Estimates, from a fitted model

For each compound: ML-estimated band gap [electron-volts]; ML-estimated highest phonon frequency [cm^-1]
S0.998Fe0.002O2 | 3.57, 1307
Sr2.84Sn0.16O4 | 3.48, 583
Sr0.15Ca0.85VPO5 | 1.93, 1091
K2NaSiSe4 | 2.79, 462
Ba0.98Ag0.02Te | 3.27, 97.0
Cd3AgP0.92Zr0.08S6 | 2.47, 533
Pb0.09Cd0.91I2 (P63mc) | 3.03, 148
RbHg3As0.1P0.9S6 | 2.54, 551
Sc0.19Ga0.81N | 3.54, 722
RbTlTe2 | 0.82, 155
SrNi(GeO3)2 | 3.70, 881
Sc3KCsP2Se12 | 1.79, 467
Ti4Sm2O11 | 3.32, 841
InSb2O4Cl | 2.79, 631
ErAl0.12In2.88S6 | 1.52, 372
Nb2RbPO8 | 3.68, 1170
NiAl0.5Ga0.5O2 | 2.13, 732
AgCuS0.92O0.08 | 1.21, 394
BaKAsS4 | 2.93, 447
Cu0.06In1.9Se2.94 | 1.49, 236
CsKP2Se8 | 2.29, 457
La0.98Fe0.8Sc0.2O3 | 2.19, 685
Sr3Sm2P4S16 | 3.11, 575
Cs3Sb1.87Bi0.13Br9 | 2.48, 209